About these data: all values are estimated by a machine-learned model of the named method and are neither calculated nor measured. Some random noise has been added.

The surrogate DFT-HSE06 data give the binding energy (positive if they attract) (between neutral defects) for the Ba-Mn pair (Ba(Ge)–Mnᵢ) in germanium (Ge) as about 2.0 eV.
This section concerns B(Si)-Au(i) in zinc-blende Si0.5Ge0.5 (alloy in an ordered configuration), whose binding energy (positive if they attract) (between neutral defects) in surrogate DFT-HSE06 is about 0.7 eV.
Method: surrogate DFT-HSE06; property: interstitial trapping energy; structure: Pt at an interstitial site added to the SV cluster in diamond-cubic Ge (Fd-3m) (remark: all defects neutral); value: about 3.9 eV.
If you need the pairing energy (isolated defects minus complex) for neutral pair from neutral constituents for Au at a substitutional site next to Zr at a substitutional site (AuGe–ZrGe) in diamond-cubic germanium, surrogate DFT-HSE06 gives 0.82 eV.
Surrogate DFT-HSE06 | O on Si's site next to interstitial Ta in zinc-blende SiGe (F-43m, an ordered alloy) | association energy (isolated defects minus complex) for neutral pair from neutral constituents | 3.0 eV
This section concerns a substitutional Y atom adjacent to a substitutional Mn atom (Y$_{Si}$–Mn$_{Si}$) in diamond cubic Si (Fd$\bar{3}$m), whose complex binding energy for neutral pair from neutral constituents (energy cost of separating the pair) in surrogate DFT-HSE06 is 2.3 eV.
For the complex formed when an interstitial Mo atom joins the dopant-decorated vacancy Mg3V in silicon-I, the surrogate DFT-HSE06 sequential binding energy (energy with which the preformed neutral cluster holds one further neutral interstitial) is 2.5 eV.
For the binding energy of the complex (energy cost of separating the pair) for neutral defects of the Bi_Si–Cl_Si complex in diamond cubic Si (Fd-3m, no. 227), surrogate DFT-HSE06 yields 1.4 eV.
The stepwise interstitial binding energy for the complex formed when interstitial Pt joins a cluster of three Sb substituted next to a vacancy in germanium (remark: all defects neutral), according to surrogate DFT-HSE06, is 2.6 eV.
System: In on Si's site next to interstitial Hf in diamond cubic Si (Fd-3m); functional: surrogate DFT-HSE06; E_b (> 0 is attractive) for neutral defects: 1.7 eV.
In this work, the binding energy (isolated defects minus complex) for neutral defects for H_Ge–Co_Ge in zinc-blende Si0.5Ge0.5 (an ordered alloy) at the surrogate DFT-HSE06 level is 0.6 eV.
As for Cd on a lattice site neighboring Ag in an interstitial position (Cd_Ge–Agᵢ) in diamond-cubic Ge (Fd3̄m), the binding energy (positive if they attract) (between neutral defects) with surrogate DFT-HSE06 comes out at 1.4 eV.
